Surrogate-model predictions (not simulated directly):

At the ML-r²SCAN with hybrid band edges level, amorphous GaYO3 on a MoS2 monolayer substrate (remark: a learned potential made the glass; this method failed a lab check) shows an electron injection barrier of 2.14 eV.

According to ML-HSE06, C4Ca3Ru in C2/m, No. 12 has a predicted band gap of 0.19 eV.

At the ML-r²SCAN+rVV10 level, P2SeSr4 in Fd-3m, No. 227 (remark: without LO-TO splitting) shows an ω_max(Γ) of 258 cm⁻¹.

According to ML-r²SCAN with HSE06's shift, melt-quenched amorphous 46.2Al2O3-21.8Ga2O3-31.9HfO2 (mol%) (remark: a learned potential made the glass; this method failed a lab check) has a predicted Tauc gap of 5.10 eV.

At the ML-r²SCAN+rVV10 level, C12H14N4 in P-1, No. 2 shows an effective mass of holes of 5.6 m_e.

At the ML-RPBE level, Fe4YZn3(001) surface in P4/mmm, No. 123 shows a DFT (RPBE) adsorption energy for O* of -1.76 eV.

At the ML-r2SCAN level, ScAl7B5N13 in P21 shows an effective mass of holes of 3.20 m_e.

At the ML-r2SCAN level, an amorphous SiO2/HfO2 gate stack with 50% Ta–50% V oxide dipole layer (remark: a learned potential made the glass; this method failed a lab check; the HfO2 is largely crystalline) shows a ΔVT of -0.288 V.

At the ML-r²SCAN+rVV10 level, I41md TaAs(001) on P63/mcm Sc5Si3(0001) (remark: this method failed a lab check) shows a work of separation per unit area of 3.78 J/m².

According to ML-LDA, Ca3Sr2Zn2 in C2/m, No. 12 has a predicted band gap of 0.00 eV.

According to ML-r²SCAN+rVV10, AuBi5La8 in I-4, No. 82 has a modulus of elasticity in shear of 24.1 GPa.

According to ML-r²SCAN+rVV10 with HSE06 band edges, interstitial H in Ag2Y2SeS3 in C2 (remark: further charges may be stable) has a trap level Et − Ev (0/+) of 1.43 eV.

According to ML-HSE06, CaCl2N2Sr3 in P-3m1, No. 164 has a predicted band gap of 2.97 eV.

At the ML-r²SCAN+rVV10 level, K2TeAs2 in Ibam (remark: without LO-TO splitting) shows an ω_max(Γ) of 238 cm⁻¹.

At the ML-DD-r²SCANH with spin-orbit coupling level, AlCdNO in Pca21, No. 29 shows a predicted band gap of 2.90 eV.

At the ML-r2SCAN level, Cd4S5SeSi in C2, No. 5 shows a B0 of 45.6 GPa.

At the ML-HSE06 + spin-orbit coupling level, ZnS0.9375Te0.0625/AlP on GaAs(001) (remark: this method failed a lab check) shows a conduction band offset Ec(AlP) − Ec(ZnS0.9375Te0.0625) of -0.31 eV.

At the ML-r²SCAN with HSE06 band edges level, a substitutional Al impurity at the Mg site in Cu2MgS2Se2Si in Fmm2, No. 42 (under the most favorable growth conditions for the defect) (remark: further charges may be stable) shows an E_form (EF at midgap) of 1.06 eV.

According to ML-r²SCAN+rVV10, PtTe2 monolayer supported on Zr (0001) has an unrelaxed work of adhesion of 2.17 J/m².

According to ML-HSE06, GeO6Te2 in Pa-3, No. 205 has a high-frequency dielectric constant of 3.56.

According to ML-r²SCAN+rVV10 with HSE06 band edges, Al on Mg's site in MgHgSn2As4 in I-4 (in the growth that favours it most) (remark: further charges may be stable) has an E_form (EF at midgap) of -0.13 eV.

According to ML-RPBE, LaRhZn2(010) surface in Cmcm, No. 63 has a DFT (RPBE) adsorption energy for H* of -0.28 eV.

According to ML-r2SCAN, Na2Nb11O24W in Cm, No. 8 has a ρ(300 K) of 178 uOhm cm.

At the ML-r2SCAN level, La2O6W in C2/c, No. 15 shows an εs of 19.7.

According to ML-r2SCAN, B8Hf2Ti3Zn(0001) surface in R-3m, No. 166 has an electron work function of 4.50 eV.

According to ML-r2SCAN, a largely disordered W3Al electrode on amorphous HfSiO4, interfacial oxygen 7 nm⁻² (remark: a learned potential made the glass) has an unrelaxed W_sep of 1.60 J/m².

At the ML-r2SCAN level, a-SiO2/AgO_x/a-HfO2 (10.9×10¹⁴ Ag atoms/cm² in the interlayer) (remark: a learned potential made the glass; this method failed a lab check; the HfO2 is largely crystalline) shows a ΔVT of -0.945 V.

At the ML-HSE06 level, As2Cs2NiTa in P-4m2, No. 115 shows a predicted band gap of 0.00 eV.

At the ML-r²SCAN and PBEsol+U level, Cr4O3Se3 in R3, No. 146 shows a high-frequency dielectric constant of 14.2.

At the ML-r2SCAN level, melt-quenched amorphous 88.3SiO2-11.7Ta2O5 (mol%) (remark: a learned potential made the glass) shows a predicted electronic gap counting tail states of 4.32 eV.

At the ML-r2SCAN level, the (20-21) surface of Tm3Cu4Si4 in P-6m2 shows an electron work function of 3.93 eV.

At the ML-r²SCAN+rVV10 with HSE06 band edges level, a TiN (100) contact to trigonal Si3N4 (10-10), fit 2 (remark: this method failed a lab check) shows an n-SBH of 3.68 eV.